Nd3MnGaS7 [P63] / ML-r2SCAN / E(VB) − E(VB−1) in the spin channel of the valence-band maximum: 0.00 eV
tetragonal CrRh6O5F11 [I4mm, no. 107] / ML-r2SCAN+U / E(VB) − E(VB−1) in the spin channel of the valence-band maximum: 0.02 eV